These calculated values have been blurred a little, so none is exact

| compound | space group | system | functional | +2/0 level, VBM-referenced [eV] |
|---|---|---|---|---|
| 4H-SiC | P63mc | Si_C substitution next to an O atom at an interstitial site | approximate HSE06 | 1.7 |